Estimates for ideal, clean interfaces

Q: What does ML-r2SCAN+rVV10 give for an orthorhombic TiGe₂(111)/B2 PrMg(100) junction?
A: The W_sep is 2.5 J/m2.

Task: estimate the ML-r2SCAN+rVV10 result for an orthorhombic Cu₃Sn(021)/cubic TiRu(111) junction.
Answer: W_sep 3.73 J/m2

Task: estimate the ML-r2SCAN+rVV10 result for I4/mmm WSi2(001) on Fm-3m SrS(100) (remark: this method failed a lab check: work of separation).
Answer: W_sep 0.76 J/m2

Q: What does ML-r2SCAN+rVV10 give for a cubic AgBr(100)/cubic SnTe(100) junction?
A: The W_sep is 0.47 J/m2.

Task: estimate the ML-r2SCAN+rVV10 result for an α-Al(111)/hexagonal Li₃P(0001) junction (remark: this method failed a lab check: work of separation).
Answer: W_sep 0.76 J/m2

Q: What does ML-r2SCAN+rVV10 give for an orthorhombic Ca₂SnO₄(010)/CaFe2O4-type SrY₂O₄(100) junction?
A: The W_sep is 1.77 J/m2.

Task: estimate the ML-r2SCAN+rVV10 result for a fcc Au(111)/rock-salt InTe(100) junction.
Answer: W_sep 1.18 J/m2

Task: estimate the ML-r2SCAN+rVV10 result for a cubic LiZn(100)/orthorhombic CaNb₂O₄(100) junction (remark: this method failed a lab check: work of separation).
Answer: W_sep 1.25 J/m2

Task: estimate the ML-r2SCAN+rVV10 result for a cubic ZrRu(100)/rhombohedral Ni₃Se₂(101̄1) junction.
Answer: W_sep 3.06 J/m2

Task: estimate the ML-r2SCAN+rVV10 result for P42/nmc HfO2(001) on P-43m Cu3NbSe4(100).
Answer: W_sep 0.64 J/m2

Task: estimate the ML-r2SCAN+rVV10 result for Pm-3m VTc(110) on Pbcn W2C(010).
Answer: W_sep 5.36 J/m2

Task: estimate the ML-r2SCAN+rVV10 result for Pm-3m BaNbO3(100) on Cmcm YGe3(001).
Answer: W_sep 1.58 J/m2

Q: What does ML-r2SCAN+rVV10 give for a rhombohedral Ca₂AsI(101̄4)/rhombohedral NaLuS₂(101̄4) junction?
A: The W_sep is 0.5 J/m2.

Q: What does ML-r2SCAN+rVV10 give for an orthorhombic Ni₂Ge(001)/rhombohedral NaNO₃(101̄4) junction (remark: this method failed a lab check: work of separation)?
A: The W_sep is 0.83 J/m2.

Q: What does ML-r2SCAN+rVV10 give for a cubic TiIr₃(111)/cubic ScPt(111) junction?
A: The W_sep is 3.77 J/m2.

Task: estimate the ML-r2SCAN+rVV10 result for R-3m Ba2NF(0001) on P63mc CdS(0001)A.
Answer: W_sep 0.92 J/m2

Q: What does ML-r2SCAN+rVV10 give for a tetragonal TiSb₂(101)/tetragonal Nb₃Si₂(100) junction?
A: The W_sep is 2.86 J/m2.

Q: What does ML-r2SCAN+rVV10 give for a cubic C(100)/HfO₂(010) (Pbca) junction?
A: The W_sep is 3.32 J/m2.

Q: What does ML-r2SCAN+rVV10 give for a hexagonal MoTe₂(0001)/cubic LuNiSb(110) junction?
A: The W_sep is 0.79 J/m2.

Q: What does ML-r2SCAN+rVV10 give for a cubic CuI(100)/cubic ZnGa₂O₄(100) junction?
A: The W_sep is 0.9 J/m2.

Task: estimate the ML-r2SCAN+rVV10 result for a hexagonal LaCu₂(101̄1)/tetragonal ZrO₂(100) junction (remark: this method failed a lab check: work of separation).
Answer: W_sep 1.95 J/m2

Q: What does ML-r2SCAN+rVV10 give for a cubic V₃Si(110)/tetragonal WSi₂(101) junction?
A: The W_sep is 4.84 J/m2.

Task: estimate the ML-r2SCAN+rVV10 result for a rhombohedral MgAl₂Se₄(0001)/tetragonal MgF₂(100) junction.
Answer: W_sep 0.18 J/m2

Q: What does ML-r2SCAN+rVV10 give for MgB-terminated aluminium diboride-type MgB₂(101̄4) covered by Al₃Sc(111) (remark: this method has passed no lab check, and failed one on pairs that react)?
A: The W_sep is 2.2 J/m2.

Task: estimate the ML-r2SCAN+rVV10 result for an orthorhombic Hf₃AlN(021)/monoclinic ZrTe₃(001) junction.
Answer: W_sep 1.74 J/m2

Task: estimate the ML-r2SCAN+rVV10 result for a fcc Cu(100)/orthorhombic SrCO₃(101) junction (remark: this method failed a lab check: work of separation).
Answer: W_sep 0.7 J/m2

Task: estimate the ML-r2SCAN+rVV10 result for Im-3m Ta(100) on Fm-3m LaSb(100).
Answer: W_sep 2.49 J/m2

Q: What does ML-r2SCAN+rVV10 give for a hexagonal Re(0001)/α-W(100) junction?
A: The W_sep is 5.83 J/m2.

Task: estimate the ML-r2SCAN+rVV10 result for anti-anatase-type Mo₂N(001) covered by Cu₃Au(111) (remark: this method has passed no lab check, and failed one on pairs that react).
Answer: W_sep 2.94 J/m2

Task: estimate the ML-r2SCAN+rVV10 result for a trigonal SrZn₂As₂(101̄1)/tetragonal BaTe₂(112) junction.
Answer: W_sep 0.53 J/m2

Task: estimate the ML-r2SCAN+rVV10 result for a tetragonal Ba₄As₂O(001)/cubic AlAs(110) junction.
Answer: W_sep 0.63 J/m2

Task: estimate the ML-r2SCAN+rVV10 result for P4/mmm TaRu(101) on R-3m PdCoO2(0001).
Answer: W_sep 5.68 J/m2